Sr5Al6O14 (Cmc21, orthorhombic) | ML-DFT (r2SCAN) | highest LO phonon frequency at Γ: 923 cm^-1